Estimates, from a fitted model

# ML-estimated band gap [electron volts]; ML-estimated formation energy [eV per atom]; ML-estimated total thermal conductivity [W/(m K)]; ML-estimated Young's modulus [GPa]
hexagonal Tb<sub>3</sub>Mg<sub>0.4</sub>Zn<sub>0.1</sub>SiS<sub>7</sub> (P6<sub>3</sub>, no. 173), 2.70 -1.88 1.06 90
AgSnIrSe<sub>4</sub>, 0.66 -0.40 1.06 59
MgSc<sub>0.05</sub>Al<sub>1.95</sub>S<sub>4</sub>, 4.07 -1.48 2.46 90
monoclinic LiLa<sub>0.3</sub>Pr<sub>0.7</sub>C<sub>2</sub>N<sub>4</sub> (P2<sub>1</sub>/m, no. 11), 3.94 -0.78 2.85 80
Zr<sub>4.8</sub>H<sub>20</sub>C<sub>43.2</sub>Br<sub>4</sub>, 2.05 -0.04 3.34 20
Re<sub>3</sub>S<sub>4</sub>Cl, 1.85 -0.65 2.32 47
PrMo<sub>5.8</sub>W<sub>0.2</sub>O<sub>12</sub>, 0.65 -2.24 4.05 190
Tl4MnI6, 2.72 -0.69 0.328 19
WS<sub>1.6</sub>Se<sub>0.4</sub>, 1.99 -0.86 55 100
Ca<sub>2</sub>Sc<sub>0.96</sub>Tb<sub>0.04</sub>SbO<sub>6</sub>, 3.81 -3.05 4.08 220
Cu<sub>2</sub>Nb<sub>2</sub>S<sub>7</sub>, 1.12 -0.80 2.07 58
chromium arsenate, 3.19 -1.83 8.7 170
Na2Pd0.75Pt0.25O3, 1.44 -1.28 4.03 120
Ta4CuS11, 0.94 -1.01 3.28 80
RbCeSeO, 2.45 -2.60 1.60 63
CsFeS<sub>3</sub>, 1.17 -0.86 1.80 25
Al<sub>2</sub>HgGeSe<sub>6</sub>, 2.19 -0.69 0.73 49
Cs<sub>2</sub>V<sub>4</sub>GaRh<sub>2</sub>Se<sub>13</sub>, 0.71 -0.82 0.82 33
Ba<sub>0.73</sub>Ca<sub>0.27</sub>ZrO<sub>3</sub>, 4.96 -3.68 3.09 230
RbBeGeI5, 2.60 -0.83 0.456 15
ZnCaSe2, 2.83 -1.50 1.70 66
CsInO2, 3.49 -1.77 3.02 69
H1.92Ge0.08, 10.86 0.09 2.66 4.6
Sr3Si(SbSe4)2, 1.35 -1.17 0.493 44